Surrogate-model predictions

{"compound": "Fm-3m CrN(100) on Pm-3m ScF3(110)", "method": "surrogate r2SCAN+rVV10", "work of separation [J/m²]": 1}
{"compound": "antifluorite Na2O (110) deposited on half-Heusler YNiSb (110)", "method": "surrogate r2SCAN+rVV10", "work of separation [J/m²]": 1.1}